{"formula": "PuPbCs₂S₄", "sg": "P-42₁m, #113", "xc": "ML-r²SCAN", "distance to the next conduction band of its spin [eV]": 0.0}